crystal & functional & remark & work of separation [J/m²] \\
\hline
Co (0001)/WSi₂ (101) (molybdenum disilicide structure) interface & ML-r2SCAN+rVV10 & this method failed a lab check & 4.05 \\
Ba(110) on S-ended Ti2SC(0001) (211 MAX structure) & ML-r2SCAN+rVV10 & this method failed a lab check & 2.15 \\
CuPd (110)/HfSi₂ (101) (C49 structure) interface & ML-r2SCAN+rVV10 & this method failed a lab check & 3.62 \\
Zn(0001) on NiGe(111) (MnP structure) & ML-r2SCAN+rVV10 & this method failed a lab check & 1.65 \\
CuPd (110)/WSi-terminated W₅Si₃ (110) (W5Si3 structure) interface & ML-r2SCAN+rVV10 & this method failed a lab check & 4.30 \\
Rh(001) on MgO(001) (rock salt structure) & ML-r2SCAN+rVV10 & this method failed a lab check & 1.10 \\
Pb (111)/Ta₃N₅ (110) (pseudobrookite structure) interface & ML-r2SCAN+rVV10 & this method failed a lab check & 0.66 \\
Ga (010)/Sn-terminated CaSnO₃ (010) (orthorhombic perovskite structure) interface & ML-r2SCAN+rVV10 & this method failed a lab check & 1.56 \\
TiN (001)/Ti-terminated PbTiO₃ (100) (tetragonal perovskite structure) interface & ML-r2SCAN+rVV10 & this method failed a lab check & 1.94 \\
Ru (0001)/LaScO₃ (001) (orthorhombic perovskite structure) interface & ML-r2SCAN+rVV10 & this method failed a lab check & 1.72 \\
K (110)/PdSi (011) (MnP structure) interface & ML-r2SCAN+rVV10 & this method failed a lab check & 1.33 \\
Rh(111) on B-ended MoB2(0001) (rhombohedral MoB2 structure) & ML-r2SCAN+rVV10 & this method failed a lab check & 4.46 \\
Ag (001)/Sc-terminated ScB₂ (0001) (aluminium diboride structure) interface & ML-r2SCAN+rVV10 & this method failed a lab check & 2.78 \\
Y (0001)/SrO-terminated SrTiO₃ (001) (cubic perovskite structure) interface & ML-r2SCAN+rVV10 & this method failed a lab check & 1.63 \\
Cr (110)/B-terminated TiB₂ (0001) (aluminium diboride structure) interface & ML-r2SCAN+rVV10 & this method failed a lab check & 5.67 \\
Pt (001)/TaN (001) (rock salt structure) interface & ML-r2SCAN+rVV10 & this method failed a lab check & 4.29 \\
Mg(0001) on TiO2(110) (brookite structure) & ML-r2SCAN+rVV10 & this method failed a lab check & 1.43 \\
Ir (111)/Y₂O₃ (110) (bixbyite structure) interface & ML-r2SCAN+rVV10 & this method failed a lab check & 1.52 \\
Hf (0001)/W-terminated WC (0001) (tungsten carbide structure) interface & ML-r2SCAN+rVV10 & this method failed a lab check & 4.78 \\
Bi(0001) on CaO(001) (rock salt structure) & ML-r2SCAN+rVV10 & this method failed a lab check & 0.33 \\
Ta(110) on B-ended MgB2(0001) (aluminium diboride structure) & ML-r2SCAN+rVV10 & this method failed a lab check & 6.50 \\
In(101) on TaB(111) (CrB structure) & ML-r2SCAN+rVV10 & this method failed a lab check & 2.24 \\
Os(0001) on TiC(001) (rock salt structure) & ML-r2SCAN+rVV10 & this method failed a lab check & 3.74 \\
Au (001)/Ta₂O₅ (110) (B-type pentoxide structure) interface & ML-r2SCAN+rVV10 & this method failed a lab check & 0.78 \\
Os(0001) on NaTaO3(120) (orthorhombic perovskite structure) & ML-r2SCAN+rVV10 & this method failed a lab check & 1.10 \\
Pb (111)/B-terminated TiB₂ (0001) (aluminium diboride structure) interface & ML-r2SCAN+rVV10 & this method failed a lab check & 2.09 \\
Ag (001)/Nb₂O₅ (110) (B-type pentoxide structure) interface & ML-r2SCAN+rVV10 & this method failed a lab check & 0.77 \\
In (101)/C-terminated WC (0001) (tungsten carbide structure) interface & ML-r2SCAN+rVV10 & this method failed a lab check & 2.89 \\
Ca (111)/Al-terminated LiAlO₂ (101) (γ-LiAlO2 structure) interface & ML-r2SCAN+rVV10 & this method failed a lab check & 1.94 \\
Y(0001) on Y2O3(110) (bixbyite structure) & ML-r2SCAN+rVV10 & this method failed a lab check & 1.62 \\
Os (0001)/HfGeO₄ (001) (scheelite structure) interface & ML-r2SCAN+rVV10 & this method failed a lab check & 1.61 \\
Pd(111) on SrO(001) (rock salt structure) & ML-r2SCAN+rVV10 & this method failed a lab check & 1.14 \\